Machine-learning estimates, not calculations

Formula  Theory  Remark  Result
film of LaMg3 (110) on monoclinic HfZrO4 (001) [ferroelectric hafnia (100)]  ML-predicted r²SCAN+rVV10  this method failed a lab check: work of separation  separation work 1.46 J/m2
film of Nb2Se3 (10-1) on BaH2 (001)  ML-predicted r²SCAN+rVV10  this method failed a lab check: work of separation  separation work 0.6 J/m2
Pm-3n Nb3Sn(100) on P-43m Cu3NbS4(110)  ML-predicted r²SCAN+rVV10  this method failed a lab check: work of separation  separation work 2.21 J/m2
film of rhombohedral BaTiO3 (11-20) on Ba2ZrO4 (001)  ML-predicted r²SCAN+rVV10  -  separation work 0.63 J/m2
film of Bi (01-12) on Ni2Si (100)  ML-predicted r²SCAN+rVV10  -  separation work 2.02 J/m2
Pnma GdGaO3(100) on Fm-3m CeO2(110)  ML-predicted r²SCAN+rVV10  -  separation work 1.89 J/m2
R32 Ni3S2(10-11) on P21/c MoO2(010)  ML-predicted r²SCAN+rVV10  -  separation work 0.69 J/m2
film of VP (10-10) on LaYO3 (100)  ML-predicted r²SCAN+rVV10  this method failed a lab check: work of separation  separation work 0.9 J/m2
Ag (111) in contact with MoB2 (10−14)  ML-predicted r²SCAN+rVV10  this method has passed no lab check, and failed one on pairs that react  ideal work of separation (W_sep) 2.29 J/m2
R-3m Y2C(0001) on P-3m1 HfS2(0001)  ML-predicted r²SCAN+rVV10  this method failed a lab check: work of separation  separation work 2.73 J/m2
Pm-3m PrCd(111) on P63/mmc Ti(10-11)  ML-predicted r²SCAN+rVV10  -  separation work 2.66 J/m2
film of bcc W (100) on HgCdO2 (010)  ML-predicted r²SCAN+rVV10  this method failed a lab check: work of separation  separation work 3.8 J/m2
film of cubic ZnS (110) on Sn2S3 (101)  ML-predicted r²SCAN+rVV10  -  separation work 0.29 J/m2
film of BaSnO3 (100) on HgF2 (110)  ML-predicted r²SCAN+rVV10  -  separation work 1.47 J/m2
film of NdAlO3 (11-20) on Sr2B2O5 (101)  ML-predicted r²SCAN+rVV10  -  separation work 1.05 J/m2
Cmcm Hf3AlN(021) on C2/c MgGeO3(110)  ML-predicted r²SCAN+rVV10  this method failed a lab check: work of separation  separation work 1.94 J/m2